compound & functional & remark & unrelaxed work of separation [J/m²] \\
\hline
TiZr/a-ZrO2, with 4.5 O/nm² at the interface & ML-r2SCAN meta-GGA & a learned potential made the glass & 4.03 \\
crystalline MoTa/a-Al2O3 & ML-r2SCAN meta-GGA & a learned potential made the glass & 2.73 \\
WY/a-Al2O3 & ML-r2SCAN meta-GGA & a learned potential made the glass & 3.26 \\
Re/a-HfO2 & ML-r2SCAN meta-GGA & a learned potential made the glass & 2.69 \\
PtY/a-SiO2 & ML-r2SCAN meta-GGA & a learned potential made the glass & 1.79 \\
crystalline Zr3RhN4/a-Al2O3 & ML-r2SCAN meta-GGA & a learned potential made the glass & 1.83 \\
crystalline Be/a-HfSiO4 & ML-r2SCAN meta-GGA & a learned potential made the glass & 1.38 \\
PdSc/a-Al2O3 & ML-r2SCAN meta-GGA & a learned potential made the glass & 2.94 \\
crystalline Ti3VN4 on amorphous ZrO2 & ML-r2SCAN meta-GGA & a learned potential made the glass & 1.91 \\
CoIn/a-HfO2 & ML-r2SCAN meta-GGA & a learned potential made the glass & 0.45 \\
AuY/a-HfO2 & ML-r2SCAN meta-GGA & a learned potential made the glass & 2.95 \\
La3Ti on amorphous Al2O3 & ML-r2SCAN meta-GGA & a learned potential made the glass & 3.30 \\
crystalline W3TaN4/a-SiO2 & ML-r2SCAN meta-GGA & a learned potential made the glass & 0.57 \\
Pt3Lu/a-HfO2 & ML-r2SCAN meta-GGA & a learned potential made the glass & 2.43 \\
Y3W on amorphous HfO2 & ML-r2SCAN meta-GGA & a learned potential made the glass & 3.57 \\
BaRu/a-HfO2 & ML-r2SCAN meta-GGA & a learned potential made the glass & 2.08 \\